Estimates, from a fitted model

For each compound: ML-estimated work function Φ [electron-volts]; ML-estimated elastic modulus E [GPa]; ML-estimated Debye temperature Θ_D [K]; ML-estimated enthalpy of formation [eV/atom]; ML-estimated thermal conductivity λ [W/mK]
Y0.25Ca0.75In6 | 3.97 46 174 -0.26 21.0
Co2 K1 O2 | 2.29 74 312 -1.27 4.68
KB$_{4.92}$Te$_{0.75}$ | 3.83 160 549 -0.33 11.3
CoGe2 | 4.76 180 397 -0.14 33.5
Ag1 As1 P2 Se6 | 5.26 34 177 -0.18 1.27
CCl$_{3}$H$_{6}$NSi | 4.96 12 222 -0.66 1.30
Dy1 F1 Te1 | 4.63 79 236 -2.83 2.68
Br6 Cs2 Ir1 | 5.27 15 106 -1.19 0.58
Fe3Nb3S5 | 4.55 160 387 -0.91 3.67
BaGe0.2B5.8 | 3.37 290 756 -0.46 17.8
Cu1.35Sr0.142Mn0.568As0.94 | 4.08 80 251 -0.26 3.84
Cd$_{0.9672}$Bi$_{0.0333}$Te$_{0.0083}$Se$_{0.9912}$ | 4.97 40 178 -0.69 3.33
Ca0.82La0.18B6 | 2.68 250 859 -0.44 17.5
Ag$_{0.9}$Sb$_{0.1}$ | 4.35 71 193 -0.01 56
Cs$_{2}$Te$_{0.3}$Se$_{0.7}$I$_{6}$ | 5.02 15 104 -0.81 0.347
Cd$_{0.81}$Mg$_{0.19}$S (P6$_{3}$mc) | 4.90 47 228 -0.95 4.71
P$_{0.99}$Sb$_{0.01}$ | 4.27 50 304 -0.02 18.5
Re$_{0.8}$Pt$_{0.2}$ (P6$_{3}$/mmc) | 5.17 480 396 -0.17 37.5
La3Al4 | 2.91 80 288 -0.48 4.42
Ir$_{0.15}$Cr$_{0.85}$O$_{2}$ (P4$_{2}$/mnm) | 6.08 260 640 -1.89 10.1
Rh0.8Au0.2 | 5.16 280 373 0.09 80
GdB5.76Au0.1 (Pm-3m) | 3.70 220 595 -0.46 29.9
Hg$_{0.9}$Rh$_{0.1}$ | 4.28 29 90.6 -0.01 11.4
Li2 Pb3 Y5 | 3.29 74 214 -0.61 3.66
Hf$_{1.88}$Zr$_{0.12}$Si | 3.71 240 347 -0.79 22.4
In1 Se5 Si1 V1 | 5.13 49 210 -0.67 1.38
Mn3 Sb2 Se4 Te2 | 4.79 43 181 -0.47 1.01
Sn$_{0.9824}$S$_{0.92}$Cr$_{0.08}$ | 4.49 51 225 -0.50 1.10
Ag2 C4 Ca1 N4 O4 | 5.03 26 223 -0.66 1.16
O4 Rh2 Sr1 | 4.12 180 419 -1.67 5.2
C4 Fe2 Mn1 N6 Te1 | 4.90 46 290 0.11 3.47
TiC$_{0.9216}$Ni$_{0.0384}$ | 4.20 450 906 -0.94 33.9